# Output of a DFT surrogate for materials that may not exist

We ran ML-r2SCAN+rVV10 on glassy Sr–N–O–H (76 at.% Sr, 11 at.% N, 9 at.% O and 4 at.% H, 2.172 g/cc) (remark: a learned potential made the glass) and found that its Young's modulus of elasticity is 27 GPa.
We ran ML-r2SCAN+rVV10 on glassy SiBYPOx (Si:B:Y:P = 62:17:14:7) (remark: a learned potential made the glass) and found that its Young's modulus of elasticity is 60 GPa.
We ran ML-DFT-r2SCAN on melt-quenched amorphous Al–W–B (44 at.% Al, 43 at.% W and 13 at.% B) (remark: a learned potential made the glass; the modulus is about 15% above a fully relaxed glass's) and found that its Young's modulus of elasticity is 183 GPa.
We ran ML-DFT-r2SCAN on glassy Zr–Co–Si (20 at.% Zr, 19 at.% Co and 61 at.% Si) (remark: a learned potential made the glass; the modulus is about 15% above a fully relaxed glass's) and found that its Young's modulus of elasticity is 151 GPa.
We ran ML-r2SCAN+rVV10 on glassy Ge–Te–Se (39 at.% Ge, 44 at.% Te and 17 at.% Se) (remark: a learned potential made the glass) and found that its Young's modulus of elasticity is 23 GPa.
We ran ML-r2SCAN+rVV10 on amorphous Si77Zr18B5 oxynitride with 30% N (remark: a learned potential made the glass) and found that its Young's modulus of elasticity is 108 GPa.
When amorphous Sn32Bi23Se45 is calculated with ML-r2SCAN+rVV10 (remark: a learned potential made the glass), the Young's modulus of elasticity is 27 GPa.
We ran ML-r2SCAN+rVV10 on amorphous La71Zr29 oxynitride with 50% N (remark: a learned potential made the glass) and found that its Young's modulus of elasticity is 81 GPa.
We ran ML-r2SCAN+rVV10 on glassy Zn–W–Sb–Se (37 at.% Zn, 18 at.% W, 11 at.% Sb and 34 at.% Se) (remark: a learned potential made the glass) and found that its Young's modulus of elasticity is 55 GPa.
When melt-quenched amorphous Co–Ir–Si–B (32 at.% Co, 30 at.% Ir, 22 at.% Si and 16 at.% B) is calculated with ML-DFT-r2SCAN (remark: a learned potential made the glass; the modulus is about 15% above a fully relaxed glass's), the Young's modulus of elasticity is 167 GPa.
We ran ML-r2SCAN+rVV10 on glassy AlZrBaOx (Al:Zr:Ba = 52:38:10) (remark: a learned potential made the glass) and found that its Young's modulus of elasticity is 120 GPa.
When glassy Si-Al-O-N (cation ratio Si:Al = 66:34, N/(N+O) = 0.16) is calculated with ML-r2SCAN+rVV10 (remark: a learned potential made the glass), the Young's modulus of elasticity is 110 GPa.